Estimated by a model fitted to DFT

ML-estimated HSE06 run on alpha-aluminium oxide, carbon-niobium pair (C(Al)–Nb(Al)) finished: binding energy (positive if they attract) (C_Al(-1) + Nb_Al(+1) → C_Al–Nb_Al(0)) = 2.21 eV
ML-estimated HSE06 run on zinc-blende SiGe, antimony-hydrogen pair (Sb(Si)–H(i)), compositionally ordered alloy finished: binding energy (positive if they attract) (Fermi level at the valence band's top) = -0.32 eV
surrogate HSE06 run on monoclinic HfO2 (P21/c), Ba on Hf's site next to C on Hf's site finished: binding energy (positive if they attract) (Ba_Hf(-2) + C_Hf(-2) → Ba_Hf–C_Hf(-4)) = 0.5 eV
surrogate HSE06 run on monoclinic zirconium oxide (P2_1/c), sulfur-vacancy pair (S(O)–v(O)) finished: binding energy (positive if they attract) (S_O(+4) + v_O(+2) → S_O–v_O(+6)) = -0.65 eV
ML-estimated HSE06 run on hexagonal lanthanum(III) oxide, barium-vacancy pair (Ba(La)–v(O)) finished: binding energy (positive if they attract) (Ba_La(-1) + v_O(0) → Ba_La–v_O(-1)) = 0.06 eV
surrogate HSE06 run on anatase TiO2 (I41/amd), As on Ti's site next to Sc on Ti's site finished: binding energy (positive if they attract) (As_Ti(+1) + Sc_Ti(0) → As_Ti–Sc_Ti(+1)) = 0.18 eV
surrogate HSE06 run on cubic diamond (carbon), tellurium-copper pair (Te(C)–Cu(i)) finished: binding energy (positive if they attract) (Fermi level at mid-gap) = 1.19 eV
ML-predicted HSE06 run on diamond cubic Si (Fd-3m), interstitial Fe next to interstitial vanadium (V, which isn't a vacancy) finished: binding energy (positive if they attract) (Fe_i(0) + vanadium_i(0) → Fe_i–vanadium_i(0)) = 0.74 eV
estimated HSE06 run on gallium mononitride (GaN), iron-potassium pair (Fe(Ga)–K(i)) finished: binding energy (positive if they attract) (Fe_Ga(-1) + K_i(+1) → Fe_Ga–K_i(0)) = 0.8 eV
ML-HSE06 run on aluminium nitride (AlN), potassium-titanium pair (K(Al)–Ti(Al)) finished: binding energy (positive if they attract) (K_Al(-2) + Ti_Al(+1) → K_Al–Ti_Al(-1)) = 1.44 eV
ML-predicted HSE06 run on beta-trisilicon tetranitride (P6_3/m), boron-vacancy pair (B(Si)–v(Si)) finished: binding energy (positive if they attract) (B_Si(-1) + v_Si(0) → B_Si–v_Si(-1)) = 0.75 eV
ML-estimated HSE06 run on zinc-blende InP (F-43m), Re on In's site next to interstitial C finished: binding energy (positive if they attract) (Re_In(+1) + C_i(0) → Re_In–C_i(+1)) = 1.14 eV
estimated HSE06 run on α-quartz SiO2 (P3221), Ge on Si's site next to Sb on Si's site finished: binding energy (positive if they attract) (Fermi level at the valence band's top) = -0.01 eV
ML-HSE06 run on germanium (Ge), platinum-tellurium pair (Pt(Ge)–Te(Ge)) finished: binding energy (positive if they attract) (Pt_Ge(-1) + Te_Ge(+2) → Pt_Ge–Te_Ge(+1)) = 0.99 eV
ML-predicted HSE06 run on β-gallia, chlorine-nickel pair (Cl(O)–Ni(i)) finished: binding energy (positive if they attract) (Fermi level at mid-gap) = -0.81 eV
surrogate HSE06 run on 2H-molybdenum(IV) sulfide, gallium-rhenium pair (Ga(Mo)–Re(Mo)) finished: binding energy (positive if they attract) (between neutral defects) = 1.3 eV
estimated HSE06 run on gallium monophosphide (GaP), carbon-calcium pair (C(P)–Ca(Ga)) finished: binding energy (positive if they attract) (between neutral defects) = 0.26 eV
surrogate HSE06 run on HfSiO4 (I41/amd), Ba on Hf's site next to Ga on Hf's site finished: binding energy (positive if they attract) (Ba_Hf(-2) + Ga_Hf(-1) → Ba_Hf–Ga_Hf(-3)) = -0.14 eV
ML-estimated HSE06 run on HfZrO4 (Pc), Ba on Hf's site next to interstitial Cu, an ordered alloy finished: binding energy (positive if they attract) (Ba_Hf(-2) + Cu_i(+2) → Ba_Hf–Cu_i(0)) = 0.85 eV
estimated HSE06 run on hexagonal boron nitride, beryllium-rhenium pair (Be(B)–Re(B)) finished: binding energy (positive if they attract) (Be_B(-1) + Re_B(0) → Be_B–Re_B(-1)) = 0.5 eV
estimated HSE06 run on indium gallium zinc oxide (InGaZnO4) (P2/m), magnesium-rhenium pair (Mg(In)–Re(Zn)), compositionally ordered alloy finished: binding energy (positive if they attract) (Mg_In(-1) + Re_Zn(+3) → Mg_In–Re_Zn(+2)) = 0.93 eV
surrogate HSE06 run on zinc-blende GaAs (F-43m), Al on Ga's site next to Ga on As's site finished: binding energy (positive if they attract) (between neutral defects) = 0.23 eV
surrogate HSE06 run on wurtzite ZnO (P63mc), interstitial Li next to interstitial vanadium (V, which isn't a vacancy) finished: binding energy (positive if they attract) (Fermi level at the valence band's top) = -1.19 eV
estimated HSE06 run on bixbyite indium sesquioxide, vacancy-copper pair (v(In)–Cu(i)) finished: binding energy (positive if they attract) (v_In(-2) + Cu_i(+1) → v_In–Cu_i(-1)) = 3.88 eV